Estimates only: a machine-learned model predicted what each named method would give, and no value below is a calculation or measurement. Some random noise has been added.

Modelling the Cr (110)/antifluorite-type Na₂O (111) boundary decorated with fluorine at 8.7 atoms per nm² (remark: this method failed a lab check: a work of adhesion's change between two substrates) with ML-r2SCAN+rVV10, one finds that the work of separation (relaxed separated slabs minus the joined interface, per unit area, with the impurity on its preferred side) is 0.50 J/m².
ML-r2SCAN | Sb (0001)/anti-CdI2-type Ta₂C (011̄1) with zirconium at 12.3 atoms per nm² between film and substrate (remark: not checked against measurements) | relaxed film-substrate work of separation | 3.02 J/m²
Note on In (101) in contact with HfO₂ (001) (tetragonal zirconia type) across an interface containing hydrogen impurities at 8.6e14 cm⁻² (remark: not checked against measurements): work of adhesion (energy per area to part the interface into relaxed surfaces, leaving the impurity where the energy is lower) with ML-r2SCAN is 0.2 J/m².
Our ML-r2SCAN estimate of the relaxed separation work for the Sn (100)/SiO₂ (111) (α-cristobalite type) interface after the addition of 12.4 atoms of fluorine per square nanometre (remark: not checked against measurements) is 0.3 J/m².
Question: For the CuPd (110)/monoclinic tungsten trioxide-type WO₃ (010) interface after the addition of sulfur impurities at 1.2e15 cm⁻² (remark: not checked against measurements), what is the work of separation in ML-r2SCAN? Answer: 0.2 J/m².
Using ML-r2SCAN+rVV10, we find that the relaxed film-substrate work of separation for Cu (001) on fluorite-type CaF₂ (111) with hydrogen at a dose of 6.6e14 cm^-2 between them (remark: this method failed a lab check: a work of adhesion's change between two substrates) is 0.55 J/m².
